| crystal | symmetry | system | functional | remark | result |
|---|---|---|---|---|---|
| CsNa₂VBr₈ | P2/m | - | ML-DFT-HSE06 | - | predicted band gap 0.74 eV |
| Mg₂Ga₂Se₅ bilayer | - | - | ML-r2SCAN+rVV10 | this method failed a lab check | work of adhesion 0.250 J/m2 |
| amorphous Al83Hf17 oxynitride with 50% N | - | - | ML-r2SCAN with HSE06's shift | a learned potential made the glass; this method failed a lab check | predicted E_Tauc 4.08 eV |
| C8H15F3N4O4 | P21 | B on C's site | ML-r2SCAN+rVV10 with HSE06 band edges | further charges may be stable | transition level ε(0/-1) measured from the VBM 2.64 eV |
| Mn₃W(VO₄)₆ | R3 | - | ML-r2SCAN+U | - | mh* 13.5 mₑ |
| AlAs (110) with a Zr₂Pd overlayer | - | - | ML-r2SCAN with HSE06 band edges | this method failed a lab check | Schottky barrier Φn 0.60 eV |
| Hf4Zr5 | I4/mmm | - | ML-DFT-r2SCAN | - | unscreened plasma frequency 4.91 eV |
| ZnIn₂Te₂S₂ | R3 | - | ML-r2SCAN+rVV10 | - | mh* 0.64 mₑ |
| Hf₀.₅₂P₀.₃La₀.₁₈O₂.₀₆ glass | - | - | ML-r2SCAN with HSE06's shift | a learned potential made the glass; this method failed a lab check | predicted E_Tauc 5.98 eV |
| Cu₂CoO₂(BO₃) | P2₁/c | - | ML-r2SCAN+U | - | predicted band gap 1.18 eV |
| amorphous Sn32Hf27In23Ga18 oxide | - | - | ML-r2SCAN+rVV10 | a learned potential made the glass | Young's modulus (Y) 126 GPa |
| Ta₀.₅Ti₀.₂₁Ge₀.₁₆W₀.₁₃O₂.₃₈ glass | - | - | ML-r2SCAN+rVV10 | a learned potential made the glass | formation energy -2.76 eV atom⁻¹ |
| Ga₂H₁₂B₂N₂ | P2₁ | - | ML-r2SCAN+rVV10 | - | mh* 1.99 mₑ |
| TiTaN | P4/nmm | neutral nitrogen vacancy, under nitrogen-rich conditions | ML-DFT-r2SCAN | - | defect formation enthalpy ΔHf 3.71 eV |
| a-SiO₂/(In,Tb)Ox/a-HfO₂ (In:Tb = 75:25 in the interlayer) | - | - | ML-DFT-r2SCAN | a learned potential made the glass; this method failed a lab check; the HfO2 is largely crystalline | ΔVt -0.207 V |
| phosphorus oxynitride glass (PO₂.₃₁₇N₀.₁₂₂) | - | - | ML-DFT-r2SCAN | a learned potential made the glass | static k value 5.29 |